Estimates, from a fitted model

For each compound: ML-estimated m_e* [m_e]; ML-estimated formation energy [eV/atom]; ML-estimated bulk modulus K [GPa]
Na5Mn2ICl8 6.9 -1.83 24.0
KLaCl4 20 -2.63 27.2
InAlZnO4 0.30 -2.46 180
KGaS2 0.42 -1.26 31.5
Yb0.67S1.92Se0.08 2.3 -1.38 56
Zn4GeSe6 0.18 -0.70 47.5
LiN 1.1 -0.33 47.1
NaCr5S8 1.6 -0.96 74
TlBi0.95Sm0.05Se2 0.11 -0.41 40.2
InBrS 0.38 -0.90 21.0
Mg0.99Cd0.01SnAs2 0.08 -0.37 54
ZnS0.75Te0.25 0.19 -0.91 73
Rb6ZnCr2Te3Se4 2.7 -1.04 18.8
Zn0.96Fe0.04S 0.41 -1.02 77
SrAl2S4 0.67 -1.74 41.8
Sr3Al3P5 [R-3c] 0.66 -1.10 59